# Properties predicted by machine learning for known or invented materials (not first-principles results)

| formula | symmetry | system | theory | estimated E$_{g}$(surface) [eV] |
|---|---|---|---|---|
| monoclinic AgHgGaS$_{3}$ (silver mercury gallium sulfide) | Cm | (110) surface plane | ML-r²SCAN | 0.49 |